Rh4Nb2Ca5 [P-1]
functional: ML-r2SCAN
lightness in the CIE L*a*b* color space: 75.1

Cs2PbBr6 (cesium lead bromide) [R3]
functional: ML-r2SCAN
theoretical density: 4.62 g cm⁻³

Rh(001) on MgB-ended MgB2(10−14) (aluminium diboride structure)
functional: ML-r2SCAN+rVV10
interface distance d_int: 1.41 Å

C11H6PaO3P [P-1]
functional: ML-r2SCAN+rVV10 shifted to the HSE06 gap
Δn(589 nm): 0.36

Ti2ZrNi4Sb4 (titanium zirconium nickel antimonide) [I-42m]
functional: ML-r2SCAN with spin–orbit coupling
E_g (r2SCAN+SOC): 0.80 eV

Sc6MoAl [I4/mmm]
functional: ML-r2SCAN
width of the hyperbolic region: 0.000 eV

Ca3LaAu4 intermetallic [P4/mmm]
functional: ML-r2SCAN
remark: probably metallic, and in good metals electrons carry most of the heat
κ_L,min: 0.416 W/m-K

Ta2Ti2InC3 (tantalum titanium indium carbide) [P6_3/mmc]
functional: ML-r2SCAN
E_coh per atom: 7.12 eV/atom